# Output of a DFT surrogate for real and hypothetical materials (not simulated directly)

Compound; Space group; Case; Method; Remark; Result
Ca3NBr3; Pm-3m, no. 221; (310) face; ML-r2SCAN+rVV10; -; surface formation energy 0.67 J m⁻²
Sr4ZnO5; P-3m1; -; ML-r2SCAN meta-GGA; -; average electron effective mass 0.41 mₑ
Ba2La13Y3P3S19; P-1, no. 2; (12-1) face; ML-r2SCAN meta-GGA; -; WF 2.58 eV
CoAl(110)–lithium niobate-structured LiTaO3(11−20) interface; -; -; ML-r2SCAN+rVV10 with HSE06 band edges; -; Schottky barrier height for electrons 1.31 eV
TiIr/β-Ga2O3(010); -; -; ML-r2SCAN with HSE06 band edges; this method failed a lab check; Schottky barrier height for electrons 0.19 eV
MgAg4Zn3; P4/mmm; (101) surface; ML-r2SCAN meta-GGA; -; surface formation energy 1.10 J m⁻²
SnZr/Al2O3; -; -; ML-r2SCAN meta-GGA; a learned potential made the glass; unrelaxed work of separation 1.02 J m⁻²
W(100)/1L-SnS2 contact; -; -; ML-r2SCAN+rVV10; -; unrelaxed work of separation W_sep 7.99 J m⁻²